Approximate values from a learned model for materials that may not exist.

crystal	space group	method	elastic constant (C12) [GPa]
Ta2PdS6	C2/m	ML-r²SCAN+rVV10	16
Sr2Mo6BAs	R-3m, No. 166	ML-DFT-r2SCAN	95